Estimated by a model fitted to DFT

{"formula": "SrO(110) (rock salt type) with a Ga(010) overlayer", "xc": "estimated r²SCAN+rVV10", "remark": "this method failed a lab check: a work of adhesion's change between two substrates", "interfacial cleavage energy [J/m²]": 1.48}
{"formula": "P-3m1 Sc2C(0001) on P21/c Ca3WO6(10-1)", "xc": "estimated r²SCAN+rVV10", "remark": "this method failed a lab check: work of separation", "work of separation (WoS) [J/m²]": 2.56}
{"formula": "B2 PrMg(100) on cubic ZrRu(100)", "xc": "estimated r²SCAN+rVV10", "work of separation (WoS) [J/m²]": 3.59}
{"formula": "hexagonal WN(10-10) on cubic GeTe(100)", "xc": "estimated r²SCAN+rVV10", "remark": "this method failed a lab check: work of separation", "work of separation (WoS) [J/m²]": 0.91}
{"formula": "tetragonal HfH2(101) on orthorhombic PtGe(011)", "xc": "estimated r²SCAN+rVV10", "work of separation (WoS) [J/m²]": 2.44}
{"formula": "P42/mnm IrO2(100) on P6/mmm AlB2(0001)", "xc": "estimated r²SCAN+rVV10", "work of separation (WoS) [J/m²]": 6.03}
{"formula": "F-43m ScPtSb(110) on Pnma YScO3(100)", "xc": "estimated r²SCAN+rVV10", "work of separation (WoS) [J/m²]": 1.26}
{"formula": "hexagonal Pd2Ge(10-10) on hexagonal Ru(10-10)", "xc": "estimated r²SCAN+rVV10", "work of separation (WoS) [J/m²]": 3.86}
{"formula": "tetragonal Nb5Se4(100) on cubic ScNiSb(110)", "xc": "estimated r²SCAN+rVV10", "remark": "this method failed a lab check: work of separation", "work of separation (WoS) [J/m²]": 1.23}
{"formula": "Zr(0001) on LaGaO3(010) (orthorhombic perovskite structure)", "xc": "estimated r²SCAN+rVV10", "remark": "this method failed a lab check: a work of adhesion's change between two substrates", "interfacial cleavage energy [J/m²]": 3.82}
{"formula": "CsCl-type NdHg(110) on rhombohedral GaF3(01-12)", "xc": "estimated r²SCAN+rVV10", "remark": "this method failed a lab check: work of separation", "work of separation (WoS) [J/m²]": 1.94}
{"formula": "tetragonal FePt(101) on rock-salt CdO(100)", "xc": "estimated r²SCAN+rVV10", "remark": "this method failed a lab check: work of separation", "work of separation (WoS) [J/m²]": 1.32}